{"formula": "Sr4HfO6", "sg": "R-3c", "case": "Sn on Sr's site", "xc": "ML-hybrid DFT (HSE06)", "remark": "further charges may be stable", "(0/-1) defect level above the top of the valence band [eV]": 4.39}
{"formula": "ZrGe2 contact to Ge(001)", "xc": "ML-r²SCAN with HSE06 band edges", "remark": "this method failed a lab check", "n-type Schottky barrier [eV]": 0.53}